Estimates, from a fitted model

compound | ML-estimated band gap [eV]
EuCdSiSe4 | 2.42
thallium neodymium telluride (TlNdTe3) | 0.51
AsCl3SeZn | 3.03
InBi2S3.97Se0.03Cl | 1.53
AgInSeTe [Cc] | 1.01
CsSn0.27Ge0.73Br3 | 2.27
indium molybdate | 3.91
potassium barium niobium oxide (KBa2Nb3O10) | 3.28
Ga3Te2.12Se0.88 | 1.58
zinc magnesium selenide (Zn0.62Mg0.38Se) | 3.26
Ba2Pr0.15Gd0.85InTe5 | 1.37
Sr3S0.736N0.184O0.06Sb | 1.35
ClInS4Tb2 | 2.21
Cs2NbCuS0.8Se3.2 | 2.26
magnesium zinc iron selenide (MgZn2.55Fe0.45Se4) [F-43m] | 2.56
lead cadmium telluride (Pb0.9Cd0.1Te) | 0.35
magnesium silicide (Mg4Si3) | 0.80
BO12P3Sc2 | 6.61
lithium tungsten selenide (Li2WSe4) | 1.91
Dy4GeO4S4 | 2.67
Ba5CuI6O7Se2 | 1.70
Ba2CaP4W6O30 | 3.67
EuFeO9Se3 | 2.60
Bi6Br0.05Cl6.95 | 1.00